Estimates for ideal, clean interfaces

formula, functional, remark, result
Au(001) on In2O3(0001) (corundum structure), estimated r2SCAN+rVV10, this method failed a lab check: a work of adhesion's change between two substrates, interface separation energy 1.13 J m⁻²
Cmcm ScGe(010) on Fm-3m HgPo(100), estimated r2SCAN+rVV10, -, work of separation per unit area 1.44 J m⁻²
R3m Sb2TeSe2(0001) on Fm-3m LiCl(100), estimated r2SCAN+rVV10, -, work of separation per unit area 0.25 J m⁻²
film of orthorhombic Y3Ge5 (001) on TaN (10-10) [P-6m2], estimated r2SCAN+rVV10, -, work of separation per unit area 1.42 J m⁻²